Machine-learning estimates, not calculations

With surrogate r2SCAN+rVV10, we obtain for Fd-3m LuIr2(111) on P63/mmc Cd(0001) an ideal work of separation (W_sep) of 2.54 J/m^2.

With surrogate r2SCAN+rVV10, we obtain for Au(111) [Fm-3m] on top of Li2ZrF6(20-21) [P-31m] (remark: this method failed a lab check: work of separation) an ideal work of separation (W_sep) of 0.21 J/m^2.